Estimates for ideal, clean interfaces

* cubic ThN(100) grown on fcc Pb(100): ML-predicted r2SCAN+rVV10 work of separation per unit area 1.51 J/m²
* Ag(001) deposited on LaPO₄(010) (monazite structure): ML-predicted r2SCAN+rVV10 (remark: this method failed a lab check: a work of adhesion's change between two substrates) interface separation energy 0.51 J/m²
* Pm-3m TbHg(100) on I41/a BaWO4(001): ML-predicted r2SCAN+rVV10 (remark: this method failed a lab check: work of separation) work of separation per unit area 1.39 J/m²
* rhombohedral As(0001) grown on cubic BaF₂(111): ML-predicted r2SCAN+rVV10 (remark: this method failed a lab check: work of separation) work of separation per unit area 0.24 J/m²
* Ce(111) deposited on TiB(210) (FeB structure): ML-predicted r2SCAN+rVV10 (remark: this method has passed no lab check, and failed one on pairs that react) interface separation energy 3.03 J/m²
* tetragonal TiAl(110) grown on tetragonal Sn(100): ML-predicted r2SCAN+rVV10 work of separation per unit area 2.16 J/m²
* rhombohedral Ti₂O₃(0001) grown on cubic YZn(110): ML-predicted r2SCAN+rVV10 work of separation per unit area 2.12 J/m²
* marcasite-type NiSb₂(010) grown on orthorhombic AlInN₂(100) [wurtzite (11-20)]: ML-predicted r2SCAN+rVV10 (remark: this method failed a lab check: work of separation) work of separation per unit area 1.14 J/m²
* I-42d MgSiAs2(101) on Fm-3m GeTe(100): ML-predicted r2SCAN+rVV10 work of separation per unit area 0.81 J/m²
* fcc Pd(111) grown on cubic CdSe(111)A: ML-predicted r2SCAN+rVV10 (remark: this method failed a lab check: work of separation) work of separation per unit area 1.77 J/m²
* L12 VIr₃(100) grown on η′-Cu₆Sn₅(001): ML-predicted r2SCAN+rVV10 work of separation per unit area 4.13 J/m²
* Pm-3n Mo3Si(100) on P-31m CdAs2O6(10-12): ML-predicted r2SCAN+rVV10 (remark: this method failed a lab check: work of separation) work of separation per unit area 3.19 J/m²
* B2 ErMg(100) grown on C15 HfMo₂(100): ML-predicted r2SCAN+rVV10 work of separation per unit area 4.05 J/m²
* Pm-3n Nb3Sn(111) on P-3m1 Ho2O2Se(0001): ML-predicted r2SCAN+rVV10 (remark: this method failed a lab check: work of separation) work of separation per unit area 2.06 J/m²
* cubic BaSnO₃(100) grown on rhombohedral NaInSe₂(101̄4): ML-predicted r2SCAN+rVV10 work of separation per unit area 1.24 J/m²
* hexagonal MoC(101̄0) grown on orthorhombic ThS₂(100): ML-predicted r2SCAN+rVV10 (remark: this method failed a lab check: work of separation) work of separation per unit area 1.15 J/m²
* orthorhombic W₂C(101) grown on orthorhombic CaSO₄(001): ML-predicted r2SCAN+rVV10 (remark: this method failed a lab check: work of separation) work of separation per unit area 0.96 J/m²
* tetragonal ZrS(001) grown on cubic ScS(100): ML-predicted r2SCAN+rVV10 work of separation per unit area 1.2 J/m²
* Y(0001) deposited on Sr-terminated SrZrO₃(101) (orthorhombic perovskite structure): ML-predicted r2SCAN+rVV10 (remark: this method failed a lab check: a work of adhesion's change between two substrates) interface separation energy 1.42 J/m²
* antifluorite Be₂C(111) grown on hexagonal GaN(0001)B: ML-predicted r2SCAN+rVV10 work of separation per unit area 2.67 J/m²
* Cr(110) deposited on MgF₂(101) (rutile structure): ML-predicted r2SCAN+rVV10 (remark: this method failed a lab check: a work of adhesion's change between two substrates) interface separation energy 0.72 J/m²
* hexagonal LaCu₂(101̄1) grown on hexagonal WC(101̄1): ML-predicted r2SCAN+rVV10 work of separation per unit area 3.09 J/m²
* P63/mmc Tc(10-11) on Pm-3m TmTl(110): ML-predicted r2SCAN+rVV10 work of separation per unit area 3.34 J/m²
* L12 NbIr₃(111) grown on cubic BaMoO₃(111): ML-predicted r2SCAN+rVV10 work of separation per unit area 4.19 J/m²
* tetragonal Mo₂B(001) grown on B2 TiTc(100): ML-predicted r2SCAN+rVV10 work of separation per unit area 5.53 J/m²
* Zr(0001) deposited on B-terminated Ta₂B(001) (CuAl2 structure): ML-predicted r2SCAN+rVV10 (remark: this method has passed no lab check, and failed one on pairs that react) interface separation energy 4.6 J/m²
* tetragonal TiAl(101) grown on cubic TiIr₃(111): ML-predicted r2SCAN+rVV10 work of separation per unit area 5.52 J/m²
* trigonal Sb₂Te(0001) grown on cubic SnTe(100): ML-predicted r2SCAN+rVV10 (remark: this method failed a lab check: work of separation) work of separation per unit area 0.37 J/m²
* Cmcm HfGe2(001) on P-6m2 TaN(10-10): ML-predicted r2SCAN+rVV10 work of separation per unit area 1.67 J/m²
* tetragonal Sn(100) grown on rhombohedral CuRhO₂(101̄1): ML-predicted r2SCAN+rVV10 (remark: this method failed a lab check: work of separation) work of separation per unit area 2.08 J/m²
* zinc-blende ZnTe(111)B grown on trigonal Ge₂Sb₂Te₅(0001): ML-predicted r2SCAN+rVV10 work of separation per unit area 0.36 J/m²
* P4/mbm YB4(100) on P-3m1 HfTe2(0001): ML-predicted r2SCAN+rVV10 work of separation per unit area 1.03 J/m²